Machine-learning estimates, not calculations

When the O interstitial and interstitial F on neighbouring sites in HfZrO4 in Pc (an ordered alloy) is calculated with ML-predicted HSE06 (remark: shallow levels aren't counted), the ε(+1/-1) − E_V is 1.3 eV.